Predictions of a model fitted to DFT for materials that may not exist (not calculations)

hexagonal TiZnSn2F12 (space group P-62c) was studied in ML-r2SCAN, where its predicted E_g equals 3.1 eV.

monoclinic Ag2SbAsTe4 (space group Cm) was studied in ML-r2SCAN+rVV10, where its intraband plasma frequency equals 1.5 eV.

the interface of In0.75Ga0.25As0.5P0.5 with InAlAs (31.25% In), pseudomorphic on InP(001) was studied in ML-HSE06 with spin–orbit coupling (remark: this method failed a lab check), where its E_v(In0.75Ga0.25As0.5P0.5) - E_v(In0.3125Al0.6875As) equals 0.1 eV.

Within ML-DD-RSH-CAM, Fe(Mg) in orthorhombic BaMgF4 (space group Cmc21) (remark: further charges may be stable) is found to have an ε(+1/0) − E_v of 7.0 eV.

Within ML-r2SCAN, Li2U2Pa2TeO14 (space group C2/c) (at 300 K) is found to have an isotope-pure lattice thermal conductivity (LTC) of 2.7 W m-1 K-1.

amorphous Zr92Mg8 oxide was studied in ML-r2SCAN+rVV10 (remark: a learned potential made the glass), where its density equals 5.4 g/cm3.

The Pt–Ni exchange defect in triclinic Ba2ZrNiAg3Pt (space group P1) (charge: 0) was studied in ML-r2SCAN, where its formation energy of a close antisite pair equals 0.2 eV.

Within ML-r2SCAN, monoclinic Ba4Ca2YAgHf8O24 (space group Pm) is found to have a bulk modulus B_0 of 167 GPa.

a Bi(0001) contact to 1L ZrSe3 was studied in ML-r2SCAN+rVV10, where its work of adhesion W_adh for rigid separation equals 0.5 J/m2.

A (120)-oriented surface of orthorhombic Na2PbCl4 (space group Pbam) was studied in ML-r2SCAN, where its E_surf equals 0.2 J/m2.

Pr(Cd) in CdSiP2 chalcopyrite (in the growth environment that most promotes this defect) was studied in ML-r2SCAN with HSE06 band edges (remark: further charges may be stable), where its formation energy with the Fermi level at midgap equals 1.8 eV.

Na5USe5 (space group C2/m) was studied in ML-r2SCAN+rVV10, where its m_h* equals 7 m_0.